{"compound": "tetragonal SrPd₄Ga₈", "space_group": "#139", "method": "ML-DFT (r2SCAN)", "resistivity × MFP along the best axis [×10⁻¹⁶ Ω m²]": 15.8}
{"compound": "tetragonal CaYCoPd", "space_group": "#99", "method": "ML-DFT (r2SCAN)", "resistivity × MFP along the best axis [×10⁻¹⁶ Ω m²]": 25.0}
{"compound": "tetragonal YZrNi", "space_group": "#129", "method": "ML-DFT (r2SCAN)", "resistivity × MFP along the best axis [×10⁻¹⁶ Ω m²]": 12.6}
{"compound": "rhombohedral LaNi₄PtSb₂", "space_group": "#166", "method": "ML-DFT (r2SCAN)", "resistivity × MFP along the best axis [×10⁻¹⁶ Ω m²]": 11.0}
{"compound": "monoclinic K₅Pb₂S₅", "space_group": "#12", "method": "ML-r2SCAN+rVV10", "resistivity × MFP along the best axis [×10⁻¹⁶ Ω m²]": 55.9}
{"compound": "Ni2ScPtO6", "space_group": "R3", "method": "ML-r2SCAN+U", "resistivity × MFP along the best axis [×10⁻¹⁶ Ω m²]": 41.3}
{"compound": "Sb6Se2Bi3", "space_group": "C2/m", "method": "ML-DFT (r2SCAN)", "resistivity × MFP along the best axis [×10⁻¹⁶ Ω m²]": 21.0}
{"compound": "AlTi2Zn3", "space_group": "P-3m1", "method": "ML-DFT (r2SCAN)", "resistivity × MFP along the best axis [×10⁻¹⁶ Ω m²]": 20.4}